Estimated by a model fitted to DFT

{"formula": "film of delafossite PtCoO2 (01-12) on B2 PrHg (100)", "xc": "surrogate r2SCAN+rVV10", "work of separation per unit area [J/m2]": 3.5}
{"formula": "film of orthorhombic Ni3B (010) on cubic TaN (100)", "xc": "surrogate r2SCAN+rVV10", "work of separation per unit area [J/m2]": 3.87}
{"formula": "Fm-3m TiC(100) on Cmcm YSi(001)", "xc": "surrogate r2SCAN+rVV10", "work of separation per unit area [J/m2]": 1.97}
{"formula": "film of hexagonal AuSn (10-10) on hexagonal Si3N4 (11-20)", "xc": "surrogate r2SCAN+rVV10", "remark": "this method failed a lab check: work of separation", "work of separation per unit area [J/m2]": 1.86}
{"formula": "film of tetragonal HfH2 (101) on hcp Er (0001)", "xc": "surrogate r2SCAN+rVV10", "work of separation per unit area [J/m2]": 2.31}
{"formula": "Pnma YCrO3(001) on Pm-3m RbCaF3(110)", "xc": "surrogate r2SCAN+rVV10", "work of separation per unit area [J/m2]": 1.29}
{"formula": "Pnma PbCl2(100) on I-42d CaGeN2(110)", "xc": "surrogate r2SCAN+rVV10", "work of separation per unit area [J/m2]": 0.66}
{"formula": "film of hexagonal Hf5Ge3 (10-10) on orthorhombic Sb2Se3 (101)", "xc": "surrogate r2SCAN+rVV10", "remark": "this method failed a lab check: work of separation", "work of separation per unit area [J/m2]": 2.66}
{"formula": "film of tetragonal CuAlS2 (101) on columbite-type CaNb2O6 (100)", "xc": "surrogate r2SCAN+rVV10", "work of separation per unit area [J/m2]": 0.46}
{"formula": "film of hexagonal MoC (10-11) on trigonal Si3N4 (10-10)", "xc": "surrogate r2SCAN+rVV10", "remark": "this method failed a lab check: work of separation", "work of separation per unit area [J/m2]": 2.72}
{"formula": "film of Pu2C3-type Y2C3 (110) on face-centered cubic Pd (111)", "xc": "surrogate r2SCAN+rVV10", "work of separation per unit area [J/m2]": 3.35}
{"formula": "film of rhombohedral MgPdF6 (01-12) on SiC (110) [F-43m]", "xc": "surrogate r2SCAN+rVV10", "work of separation per unit area [J/m2]": 2.69}